Machine-learning estimates, not calculations

Ti3SiC2(0001) [P63/mmc]/In6WO12(0001) [R-3]
functional: ML-estimated r2SCAN+rVV10
remark: this method failed a lab check: work of separation
W_sep: 3.78 J/m²